{"compound": "GaSe glass (atomic ratio Ga:Se = 17:83)", "method": "an ML model of a learned potential", "volumetric mass density [g/cc]": 4.3}
{"compound": "amorphous Si81Ca19 oxide", "method": "an ML model of a learned potential", "volumetric mass density [g/cc]": 2.4}
{"compound": "amorphous Ta96La4 oxynitride with 23% N", "method": "an ML model of a learned potential", "volumetric mass density [g/cc]": 6.1}
{"compound": "GeSbTe glass (atomic ratio Ge:Sb:Te = 17:15:68)", "method": "an ML model of a learned potential", "volumetric mass density [g/cc]": 5.7}